Estimates for ideal, clean interfaces

Fdd2 Sr<sub>3</sub>P<sub>4</sub> (010) deposited on P4/nmm BiOF (001) | estimated r2SCAN+rVV10 | work of separation: 0.66 J/m²
Fm-3m InTe (111) deposited on Pm-3m SrTl (111) | estimated r2SCAN+rVV10 | work of separation: 1.27 J/m²
Fddd Sc<sub>2</sub>S<sub>3</sub> (001) deposited on F-43m AlSb (100) | estimated r2SCAN+rVV10 | work of separation: 0.85 J/m²
R-3m B<sub>13</sub>C<sub>2</sub> (01-12) deposited on Pnma Ni<sub>3</sub>B (010) | estimated r2SCAN+rVV10 | work of separation: 4.89 J/m²
Cmcm TaB(001) on Pbcn AlTaO4(010) | estimated r2SCAN+rVV10 (remark: this method failed a lab check: work of separation) | work of separation: 2.41 J/m²
P2<sub>1</sub>3 CoSi (100) deposited on Fm-3m CsH (100) | estimated r2SCAN+rVV10 (remark: this method failed a lab check: work of separation) | work of separation: 1.45 J/m²
P6<sub>3</sub>/mmc MoTe<sub>2</sub> (0001) deposited on I4<sub>1</sub>/amd YVO<sub>4</sub> (100) | estimated r2SCAN+rVV10 | work of separation: 0.36 J/m²
F-43m ScAuSn (110) deposited on P6<sub>3</sub>/mmc LiO (10-12) | estimated r2SCAN+rVV10 | work of separation: 4.03 J/m²
P6<sub>3</sub>mc CdBr<sub>2</sub> (0001) [4H polytype] deposited on P6<sub>3</sub>/mmc Zr<sub>2</sub>N<sub>2</sub>S (0001) | estimated r2SCAN+rVV10 | work of separation: 0.25 J/m²
TiN (001) coating on MnP-structured NiSi (011) | estimated r2SCAN+rVV10 (remark: this method has passed no lab check, and failed one on pairs that react) | work of separation: 1.74 J/m²
I4/mmm NbGa3(001) on P63/mmc Ti(0001) | estimated r2SCAN+rVV10 | work of separation: 3.95 J/m²
Fm-3m Rh(100) on Pm-3m TbMg(111) | estimated r2SCAN+rVV10 | work of separation: 4.3 J/m²
P4<sub>2</sub>/mnm MgF<sub>2</sub> (100) deposited on P6<sub>3</sub>/mmc BaAgP (10-10) | estimated r2SCAN+rVV10 | work of separation: 0.31 J/m²
I4/mcm CoSn<sub>2</sub> (101) deposited on Fm-3m NbC (100) | estimated r2SCAN+rVV10 | work of separation: 1.41 J/m²
P-3m1 HfTe2(0001) on P63/mmc Ru(10-10) | estimated r2SCAN+rVV10 | work of separation: 1.55 J/m²
Im-3m Cr (100) deposited on P2<sub>1</sub>/c NdSe<sub>2</sub> (100) | estimated r2SCAN+rVV10 (remark: this method failed a lab check: work of separation) | work of separation: 1.74 J/m²